compound & symmetry & system & method & result \\
\hline
AgMg$_{2}$AlS$_{4}$ & Pmn2$_{1}$, No. 31 & - & ML-r2SCAN meta-GGA & predicted bandgap 3.22 eV \\
cubic potassium bromide (110) on a cubic zinc sulfide (110) substrate & - & - & ML-r2SCAN+rVV10 with HSE06 band edges & VBO (film − the substrate) -1.19 eV \\
(012) Cs$_{2}$LiCl$_{3}$ surface & Pnma, No. 62 & from the bulk band edges & ML-HSE06 hybrid DFT & ionisation energy 6.83 eV \\
CsCl-type thallium chloride (110) on a cuprite cuprous oxide (110) substrate & - & - & ML-r2SCAN+rVV10 with HSE06 band edges & VBO (film − the substrate) -1.33 eV \\